# ML estimates for possibly hypothetical materials (not simulated directly)

Formula & Symmetry & Theory & S adsorption energy (HSE06+D4) [eV] \\
\hline
Ag8GaAl2(101) & C2/m, #12 & an ML model of the study of adsorption in HSE06+D4 (starting from r2SCAN's structures) & -1.21 \\